Estimates, from a fitted model

ML-estimated bandgap [eV]
FeCuSbSe$_{3}$: 0.68
Sc$_{0.9}$Al$_{0.1}$TlSe$_{2}$: 1.01
Na$_{2}$MnGe$_{2}$O$_{6}$ [I4/mcm, No. 140]: 3.36
Hf0.95Co0.05S2: 1.96
KMo$_{0.8}$V$_{0.2}$S$_{2}$: 1.02
SbTeBr: 1.35
Sr$_{1.45}$Eu$_{0.55}$GeSe$_{4}$: 2.01
Ni$_{0.54}$Fe$_{0.46}$O: 2.44